Estimated by a model fitted to DFT

According to ML-predicted r2SCAN+rVV10, Cr(100)/Ac$_2$O$_3$(01$\bar{1}$1) (remark: this method failed a lab check: work of separation) has an ideal work of separation of 1.01 J/m^2.